Machine-learning estimates, not calculations

Ge (Fd-3m), Si_int, q = 0, diamond-cubic by ML-r2SCAN => kinetic barrier to long-range diffusion 0.72 eV
tetragonal ZrO2, He interstitial with charge 0 by estimated r2SCAN => migration enthalpy 1.26 eV
beta-Si₃N₄ (P6₃/m), Si-site Sb adjacent to vanadium at an interstitial site by ML-predicted HSE06 => Eb (n-type limit, EF = Ec, positive means attraction) 0.72 eV
monoclinic HfO2, C_O-Na_Hf complex by surrogate HSE06 => binding energy (positive if they attract) (C_O(+3) + Na_Hf(-3) → C_O–Na_Hf(0)) 3.27 eV
rock-salt MgO, Fe-on-Mg substitution adjacent to the Na_i defect by estimated HSE06 => binding energy (positive if they attract) (Fermi level at the conduction band's bottom) 1.01 eV
hexagonal La2O3, single S atom replacing O as a nearest neighbour of the O_i defect by ML-predicted HSE06 => binding energy for all-neutral constituents 1.35 eV
beta-Ga2O3 (C2/m), nearest-neighbor pair of silicon substituting for oxygen and substitutional beryllium on the gallium sublattice by ML-HSE06 (remark: shallow levels aren't counted) => E(+1/-1) − E_VBM 3.18 eV
wurtzite GaN, C_N-N_i complex by ML-predicted HSE06 => binding energy for all-neutral constituents 2.59 eV
h-BN, Cr_i interstitial paired with a Cu_i interstitial by surrogate HSE06 => binding energy of the neutral pair 2.09 eV
Hf0.5Zr0.5O2 in hafnia's polar orthorhombic form, with Hf and Zr in alternate (001) planes, Sc_Zr-Co_i pair by ML-estimated HSE06 (remark: shallow levels aren't counted) => location of ε(0/-1) above the valence band edge 4.37 eV
wurtzite ZnO, barium substituting for zinc paired with indium replacing a zinc atom by surrogate HSE06 => fixed-charge binding energy for Ba_Zn(0) + In_Zn(+1) → Ba_Zn–In_Zn(+1) -0.01 eV
SiC, mobile interstitial Co with charge +3, 4H by estimated r2SCAN => diffusion barrier 3.14 eV
alpha-Al2O3 (R-3c), As_O-Ga_Al complex by ML-HSE06 => binding energy (positive if they attract) (As_O(-1) + Ga_Al(-2) → As_O–Ga_Al(-3)) 0.05 eV
zinc-blende ZnSe, nearest-neighbor pair of Mo at a Zn site and Be in place of one Zn atom by surrogate HSE06 (remark: shallow levels aren't counted) => position of the 0/-1 level above the VBM 2.39 eV
zinc-blende CdTe, one Sr atom in place of a host Cd atom immediately neighbouring the Ag-on-Cd substitution by estimated HSE06 => neutral binding energy 0.07 eV
bulk 2H-MoS2, Sr on Mo's site next to a vacancy of S by surrogate HSE06 (remark: shallow levels aren't counted) => ε(0/-1) − E_V 0.62 eV
hexagonal GeO2, Mg at a site normally held by Ge in the first coordination shell of P on the O sublattice by ML-estimated HSE06 (remark: shallow levels aren't counted) => charge transition level (+1/-1) below the conduction band minimum 1.84 eV
rutile TiO2, Hf on Ti's site next to W on Ti's site by ML-HSE06 => binding energy of the neutral pair 0.02 eV
TiN (Fm-3m), cadmium hopping via vacancies, rock-salt, on N's site, paired with a vacancy of N by surrogate r2SCAN => migration barrier 3.42 eV
Sc2O3 (Ia-3), Sn atom at an interstitial site carrying total charge +2, bixbyite by ML-predicted HSE06 => activation energy for migration 1.66 eV
Ru, C on the Ru site paired with a Ru vacancy, hcp by ML-estimated r2SCAN => rate-limiting migration barrier 1.65 eV
CaF2 (Fm-3m), P_Ca-Si_Ca complex by estimated HSE06 => binding energy (positive if they attract) (Fermi level at mid-gap) 0.57 eV
α-quartz SiO2, complex of a Sn_Si substitution and zinc substituting for silicon by ML-HSE06 => energy lowering upon pairing, Sn_Si(0) + Zn_Si(-2) → Sn_Si–Zn_Si(-2) 0.08 eV
bulk 2H-WSe2, +2 state of interstitial Ni by ML-estimated r2SCAN => hopping barrier for long-range diffusion 1.06 eV
GaAs, S interstitial in charge state -2, zinc-blende by estimated r2SCAN => activation energy for migration 1 eV
zinc-blende SiGe (F-43m), Sc_Si substitutional defect directly beside the Ge vacancy, an ordered alloy by ML-predicted HSE06 (remark: shallow levels aren't counted) => -2/-3 level, VBM-referenced 1.06 eV
In0.5Ga0.5As, with In and Ga in alternate (001) planes (the real alloy is mostly random), nearest-neighbour pair of a single Mn atom replacing In and the Y-on-Ga substitution by ML-estimated HSE06 => reaction energy gain for Mn_In(-1) + Y_Ga(0) → Mn_In–Y_Ga(-1) 0.09 eV
cuprite (Cu2O), Br on O's site next to Si on Cu's site by ML-HSE06 (remark: shallow levels aren't counted) => transition level below conduction band (0/-1) 0.06 eV
silicon, H_i-Mn_i complex by surrogate HSE06 => binding energy associated with H_i(0) + Mn_i(+1) → H_i–Mn_i(+1) 1.93 eV
zinc-blende ZnTe, +3 state of Al interstitial by ML-estimated HSE06 => energy barrier for diffusion (excluding formation) 1.23 eV
2H-WS2 (P63/mmc), substitutional Y on the W sublattice beside an Al_W substitution by ML-HSE06 (remark: shallow levels aren't counted) => transition level above valence band (-1/-2) 0.73 eV
HfSiO4 (I41/amd), N on O's site next to Re on Hf's site by surrogate HSE06 => binding energy (positive if they attract) (between neutral defects) 2.67 eV